Estimates, from a fitted model

For each compound: ML-estimated energy gap [eV]; ML-estimated Young's modulus [GPa]; ML-estimated thermal conductivity λ [W/(m K)]; ML-estimated Knoop hardness [GPa]; ML-estimated enthalpy of formation from the elements [eV atom⁻¹]
ZnSb1.94Nb0.06O6 3.42 241 19.7 9.5 -1.71
CuAl0.8In0.2Se2 2.15 71 2.09 2.92 -0.72
SrIr4Ga2Ge4 0.30 176 2.82 8.1 -0.56
Pnma TlBiO3 1.81 99 1.14 3.45 -0.97
GeSe0.4S1.6 2.99 29.8 3.21 1.96 -0.43
Sr4RhTaO8 2.36 172 1.34 8.4 -2.89
K0.8Mn1.6Te0.01Se1.99 2.02 29.4 1.65 1.27 -1.06
GaYTl2S4 2.35 48.7 0.75 1.62 -1.19
BaNb7O12 0.42 242 3.26 13.6 -2.72
Si2W4P6O25 2.51 113 4.77 9.9 -2.36
C2/m Ba2NdTa0.01Nb0.99O6 3.89 141 1.75 6.0 -3.34
CuGa0.6In0.4Te2 1.15 59 3.64 2.23 -0.35
Li2ZnO2 4.63 139 7.8 4.55 -1.98
NaTi2Cu3O6 2.29 115 1.89 5.5 -2.12
KIr4Se8 0.79 74 2.31 3.73 -0.47
PbCuSF 1.84 68 0.77 1.37 -1.13
Sr2Mn3Ga2PbO11 1.68 153 2.06 8.1 -2.28
Gd3.52Sc0.48S6 2.08 92 1.24 3.12 -2.31
Ba2Ga2O5 4.46 104 2.66 5.6 -2.67
CsGePO5 5.69 90 2.19 5.5 -2.38
Li2Zn3Sn2S8 2.87 54 2.81 2.66 -0.93
GeSbTe3 0.43 39.0 0.69 1.11 -0.13
K2As2H2O7 4.87 41.9 1.48 1.82 -1.62
Ba3Sb2O7 2.16 137 3.17 6.4 -2.46
BaSiH2O4 6.88 70 1.93 3.49 -2.53
TmTa3SbS10 1.04 68 1.42 3.12 -1.11
LiMn2GaO4 3.48 136 5.6 5.5 -2.18
Gd0.9Nd0.1Al3B4O12 7.04 225 6.8 13.4 -3.19
Gd3TaO7 4.52 195 1.22 8.2 -3.66
FeAs2Se 0.38 132 6.2 4.19 -0.30
Zn0.8Mg0.2Co2O4 2.05 214 9.1 12.4 -1.58
ScBiV2O8 2.50 104 2.05 5.7 -2.49